{"formula": "Al (001)/Sr-terminated orthorhombic perovskite-structured SrHfO3 (101)", "xc": "ML-r²SCAN+rVV10", "remark": "this method failed a lab check", "work of separation [J/m²]": 1.2}